Estimates for ideal, clean interfaces

crystal & theory & remark & work of separation [J/m²] \\
\hline
TiRe (110) grown on BaHCl (001) & ML-estimated r²SCAN+rVV10 & this method failed a lab check: work of separation & 0.87 \\
Imma BaAg2(011) on P6/mmm SrAg5(0001) & ML-estimated r²SCAN+rVV10 & - & 1.35 \\
Ni₃N (0001) grown on KErTe₂ (0001) & ML-estimated r²SCAN+rVV10 & this method failed a lab check: work of separation & 0.58 \\
Pnnm CuSe2(010) on P63/mmc WB2(0001) & ML-estimated r²SCAN+rVV10 & - & 4.05 \\
Zr₅Te₆ (10-11) grown on SnF₃ (100) & ML-estimated r²SCAN+rVV10 & this method failed a lab check: work of separation & 0.51 \\
DyH₂ (110) grown on Zr₂Se (100) & ML-estimated r²SCAN+rVV10 & - & 1.29 \\
Cu₂CdSnTe₄ (001) grown on WO₃ (001) & ML-estimated r²SCAN+rVV10 & - & 0.3 \\
TiAl₃ (001) grown on BeTe (110) & ML-estimated r²SCAN+rVV10 & this method failed a lab check: work of separation & 1.41 \\